Estimates from a network trained on simulations for materials that may not exist (not simulated directly)

When InAs (100) with a W$_2$B overlayer is calculated with ML-DFT (r2SCAN), the interfacial energy is 1.90 J/m^2.
When InGaP$_2$ (001) with a Pt$_2$Si overlayer is calculated with ML-DFT (r2SCAN), the interfacial energy is 0.75 J/m^2.
We ran ML-DFT (r2SCAN) on ZnS (110) with a VN overlayer and found that its interfacial energy is 0.87 J/m^2.
When 3C-SiC (100) with a LaCu$_2$ overlayer is calculated with ML-DFT (r2SCAN), the interfacial energy is 1.31 J/m^2.